compound, space group, theory, estimated band gap [eV]
Hf3IrC2O12, P-1, ML-HSE, 2.0
Cr3Mo2O12, Pbcn, ML-HSE, 2.4
BiO2, Fmm2, ML-HSE, 2.0
BaCd4F12, P3m1, ML-HSE, 0.1
Zn4In2P3I5, Pmm2, an ML model of an optimally tuned hybrid with spin-orbit coupling, 2.0
Rb5Y2F12, C2/m, ML-HSE, 0.7
Se2O5, Pna21, ML-HSE, 4.5
GaCdAsO, P4/nmm, ML-HSE06+D3, 0.0
Ag2AuAsS4, I-4, ML-GW (G0W0 from HSE06), 1.1
LaNiRuP2, P63/mmc, ML-HSE, 0.0
CsTcO2F4, P-421m, ML-HSE, 4.4
NiSc7S6, R-3, ML-HSE, 0.0